Rough figures, taken from calculations and perturbed at random

According to approximate HSE06, titanium replacing a hafnium atom in monoclinic HfO2 has a 0/-1 transition level relative to the CBM (downward) of 1.96 eV. At the approximate HSE06 level, the C_Al-C_Al pair in alpha-Al2O3 (R-3c) (remark: the host may rearrange around C_Al–C_Al(0); C_Al–C_Al(0) may not be converged) shows a transition level below conduction band (0/-2) of 3.4 eV.